Surrogate-model predictions

With ML-HSE06, we obtain for Br on O's site next to a vacancy of Mg in MgO in Fm-3m a pairing energy for Br_O^{1+} + V_Mg^{1-} ⇌ (Br_O–V_Mg)^{0} (energy released on pairing) of 2.75 eV. Calculations on a defect pair of a Sc-for-La substitution and interstitial Ni in rhombohedral perovskite LAO with ML-HSE06 (remark: shallow levels aren't counted) yield a charge-state transition level (3+/2+) referenced to the VBM of 1.13 eV. Calculations on a defect pair of interstitial Cr and interstitial N in monoclinic hafnia in P2_1/c, No. 14 with surrogate HSE06 (remark: shallow levels aren't counted) yield a charge-state transition level (2−/3−) referenced to the VBM of 4.62 eV. With ML-estimated HSE06, we obtain for a defect pair of a B-for-Ga substitution and a Na-for-Ga substitution in gallium(III) nitride a pairing energy for B_Ga^{0} + Na_Ga^{1+} ⇌ (B_Ga–Na_Ga)^{1+} (energy released on pairing) of 1.02 eV. With ML-estimated HSE06, we obtain for a defect pair of a Mo-for-Ti substitution and a Sn-for-Ti substitution in anatase titania (remark: shallow levels aren't counted) a charge-state transition level (2+/1+) referenced to the VBM of 2.93 eV. With surrogate HSE06, we obtain for vanadium migration by the interstitial mechanism in GaAs in F-43m (zinc-blende, charge 0) a migration barrier of 1.13 eV. With ML-HSE06, we obtain for a defect pair of a K-for-In substitution and a P-for-O substitution in bixbyite indium(III) oxide a pairing energy for K_In^{2-} + P_O^{3+} ⇌ (K_In–P_O)^{1+} (energy released on pairing) of 3.3 eV. With surrogate HSE06, we obtain for a defect pair of a P-for-Si substitution and interstitial H in α-quartz silicon dioxide in P3_221, No. 154 a pairing energy for P_Si^{1+} + H_i^{1+} ⇌ (P_Si–H_i)^{2+} (energy released on pairing) of -1.18 eV. With estimated HSE06, we obtain for Sn on Al's site next to a vacancy of Al in wurtzite AlN in P63mc a pairing energy for Sn_Al^{1+} + V_Al^{1+} ⇌ (Sn_Al–V_Al)^{2+} (energy released on pairing) of -0.43 eV. With ML-HSE06, we obtain for a defect pair of a Be-for-Al substitution and interstitial Co in α-aluminum oxide (remark: shallow levels aren't counted) a charge-state transition level (1+/0) referenced to the VBM of 3.99 eV. Calculations on a defect pair of a Ni-for-Zn substitution and an O-for-Se substitution in zinc(II) selenide with ML-HSE06 (remark: shallow levels aren't counted) yield a charge-state transition level (1−/2−) referenced to the VBM of 2.4 eV. With ML-estimated HSE06, we obtain for La on Si's site next to Li on Si's site in ZrSiO4 in I41/amd a pairing energy for La_Si^{1-} + Li_Si^{1-} ⇌ (La_Si–Li_Si)^{2-} (energy released on pairing) of 0.86 eV. With surrogate HSE06, we obtain for a defect pair of an Al-for-Ge substitution and interstitial Co in rutile germania in P4_2/mnm, No. 136 a pairing energy for neutral defects (energy released on pairing) of 4.09 eV. With ML-predicted r²SCAN, we obtain for diffusion of Si-site Ti via Si vacancies in cubic cobalt disilicide in Fm-3m, No. 225 (fluorite-type) a migration barrier of 2.04 eV. With estimated HSE06, we obtain for a defect pair of a C-for-N substitution and interstitial Co in zinc blende boron nitride (remark: shallow levels aren't counted) a charge-state transition level (1+/0) referenced to the VBM of 2.95 eV. Calculations on Ge migration by the vacancy mechanism in ZnO in P63mc (wurtzite, on Zn's site, paired with a vacancy of Zn, charge 0) with ML-r²SCAN yield a migration barrier of 1.65 eV. With surrogate HSE06, we obtain for B on In's site next to Mg on Zn's site in InGaZnO4 in P2/m (an ordered alloy) a pairing energy for B_In^{0} + Mg_Zn^{0} ⇌ (B_In–Mg_Zn)^{0} (energy released on pairing) of 0.12 eV. Calculations on a defect pair of a Ga-for-Hf substitution and a Re-for-Hf substitution in tetragonal hafnium orthosilicate in I4_1/amd, No. 141 with estimated HSE06 (remark: shallow levels aren't counted) yield a charge-state transition level (3−/4−) under the CBM of 0.43 eV. Calculations on a defect pair of an Ag-for-Mo substitution and a N-for-S substitution in molybdenite (molybdenum disulphide) in P6_3/mmc, No. 194 with ML-estimated HSE06 yield a pairing energy for neutral defects (energy released on pairing) of 0.46 eV. Calculations on a defect pair of a Zn-for-Zr substitution and interstitial O in monoclinic zirconium dioxide with surrogate HSE06 (remark: shallow levels aren't counted) yield a charge-state transition level (0/2−) referenced to the VBM of 1.71 eV. Calculations on a defect pair of an In-for-Si substitution and interstitial Fe in beta-silicon nitride in P6_3/m, No. 176 with surrogate HSE06 yield a pairing energy for In_Si^{1-} + Fe_i^{2-} ⇌ (In_Si–Fe_i)^{3-} (energy released on pairing) of -0.49 eV. With ML-HSE06, we obtain for Ga on Si's site next to interstitial Cr in zinc-blende SiGe in F-43m (an ordered alloy) (remark: shallow levels aren't counted) a charge-state transition level (1+/0) referenced to the VBM of 0.44 eV. With ML-predicted HSE06, we obtain for a defect pair of a substitutional O dopant and interstitial Na in cubic diamond (carbon) (remark: shallow levels aren't counted) a charge-state transition level (2+/1+) referenced to the VBM of 0.49 eV. With surrogate HSE06, we obtain for a defect pair of an Al-for-Si substitution and an Au-for-C substitution in 4H-silicon carbide a pairing energy for Al_Si^{1-} + Au_C^{2+} ⇌ (Al_Si–Au_C)^{1+} (energy released on pairing) of 1.64 eV. With estimated HSE06, we obtain for a defect pair of a C-for-O substitution and a Te-for-O substitution in β-gallium(III) oxide a pairing energy for Fermi level at the host's own trapped hole's level (energy released on pairing) of -2.53 eV. Calculations on a defect pair of a Br-for-O substitution and a C-for-Cu substitution in cuprite (copper(I) oxide) with surrogate HSE06 yield a pairing energy for Fermi energy at the conduction band edge (energy released on pairing) of 0.88 eV. With surrogate HSE06, we obtain for a defect pair of a Hf-on-Zr antisite and an In-for-Hf substitution in monoclinic HZO in Pc, No. 7 (an ordered alloy) a pairing energy for Hf_Zr^{0} + In_Hf^{1+} ⇌ (Hf_Zr–In_Hf)^{1+} (energy released on pairing) of 0.12 eV. Calculations on a defect pair of interstitial Cl and interstitial Cu in ceria (cerium dioxide) in Fm-3m, No. 225 with surrogate HSE06 (remark: shallow levels aren't counted) yield a charge-state transition level (0/2−) referenced to the VBM of 3.48 eV. Calculations on Na on Si's site next to P on Si's site in Si2N2O in Cmc21 with ML-predicted HSE06 yield a pairing energy for Na_Si^{1-} + P_Si^{1+} ⇌ (Na_Si–P_Si)^{0} (energy released on pairing) of 1.61 eV. Calculations on a defect pair of a Zn-for-Ga substitution and interstitial F in CuAu-type GaInAs2 (an ordered alloy) with ML-estimated HSE06 (remark: shallow levels aren't counted) yield a charge-state transition level (0/2−) under the CBM of 0.14 eV. Calculations on Pt on Si's site next to interstitial Be in diamond cubic Si in Fd-3m with surrogate HSE06 (remark: shallow levels aren't counted) yield a charge-state transition level (0/1−) referenced to the VBM of 0.89 eV.